According to ML-DFT (r2SCAN), La5Ti8NbGa3 (P-6m2) has an unscreened plasma frequency of 1.99 eV.

According to ML-DFT (r2SCAN), LaCoO (P21/c) has an unscreened plasma frequency of 0.96 eV.

According to ML-DFT (r2SCAN), Mo2Te3 (P21/m) has an unscreened plasma frequency of 1.70 eV.

At the ML-DFT (r2SCAN) level, Mn3Sc3NiTe2 (P-62m) shows an unscreened plasma frequency of 2.13 eV.

According to ML-DFT (r2SCAN), TiCa12In3 (P4/mmm) has an unscreened plasma frequency of 1.75 eV.

According to ML-DFT (r2SCAN), Cu5SiNi3Pd3 (Cmmm) has an unscreened plasma frequency of 4.46 eV.

According to ML-DFT (r2SCAN), AuGa (Cmmm) has an unscreened plasma frequency of 7.51 eV.

At the ML-DFT (r2SCAN) level, LaY2Ga2 (P4/mbm) shows an unscreened plasma frequency of 2.55 eV.